orthorhombic In1 Nb1 Rh1 (Pmna, no. 53) | ML-DFT-r2SCAN | shear modulus G 57 GPa
hexagonal Ba1 Fe4 Mn2 O11 (P6$_{3}$/mmc, no. 194), Ba–Fe antisite pair, charge: 0 | ML-DFT-r2SCAN | formation energy of a close antisite pair 5.73 eV
VSn$_{2}$ contact to InAlP$_{2}$(001) | ML-r²SCAN with HSE06 band edges (remark: this method failed a lab check) | φ$_{Bn}$ 1.21 eV
PdHf2S4 (P-3m1) | ML-DFT-r2SCAN | predicted bandgap energy 0.55 eV
orthorhombic As2 Ra3 S8 (P222$_{1}$, no. 17), at a temperature of 300 K | ML-r²SCAN+rVV10 | isotopically pure κ$_{ph}$ 0.61 W/m·K
monoclinic Ca1 Te4 Y2 (P2/m, no. 10) | ML-DFT-r2SCAN | shear modulus G 22.6 GPa
orthorhombic Ag1 Ca2 Sn2 (Cmmm, no. 65) | ML-DFT-r2SCAN | unscreened plasma frequency 4.32 eV
tetragonal Cu1 In1 Mg2 S4 (I$\bar{4}$2m, no. 121), point defect $\mathrm{Br_{S}}$ | ML-r²SCAN with HSE06 band edges (remark: further charges may be stable) | (0/-) defect level above the top of the valence band 2.23 eV